Learned estimates of DFT results (not calculations)

[ML-r2SCAN] NaEr3Ag2Sn3 in P-62m, hexagonal, (30-31) face: surface energy = 1.05 J/m²
[ML-PBEsol] MgSc3N3 in I-43m, cubic: ΔEf = -1.64 eV per atom
[ML-r2SCAN+rVV10] CsGe3B2Rh2 in P4/mmm: predicted bandgap = 0.00 eV
[an ML model of a learned potential] amorphous SiO2-Sc2O3 (molar ratio 96.4:3.6): ρ = 2.24 g/cm^3
[ML-r2SCAN] La4Sc2Cu3Ir3Se3 in Cmmm, orthorhombic: Drude plasma energy ħΩ_p = 2.62 eV
[ML-r2SCAN+rVV10] P4/mmm FePt(001) on P63/mmc CrSb(0001) (remark: this method failed a lab check): interface separation energy = 3.47 J/m²
[ML-r2SCAN with HSE06 band edges] α-aluminum arsenate, H_{i} (remark: further charges may be stable): (-/0) charge transition level above the VBM = 4.36 eV
[ML-r2SCAN] CdAlSbS in Pmn2_1, orthorhombic (remark: without LO-TO splitting): highest Γ-point phonon frequency = 408 cm⁻¹
[ML-HSE06 + spin-orbit coupling] ZnSe/Ge0.875Sn0.125 on Si0.6875Ge0.3125(001) (remark: this method failed a lab check): conduction band offset of Ge0.875Sn0.125 with respect to ZnSe = -0.14 eV
[ML-PBEsol] Na2EuRhO4 in C2/m, monoclinic: ρ(300 K) = 93 uOhm cm
[ML-r2SCAN+rVV10] In7AlAs8 in P-42m, tetragonal, single In ↔ As site swap, charge: 0: energy cost of swapping two nearby atoms = 2.39 eV
[ML-r2SCAN+rVV10 with HSE06 band edges] olivine-type BeAl2O4(101) grown on cubic BaO(100): valence band offset of BeAl2O4 with respect to BaO = -2.03 eV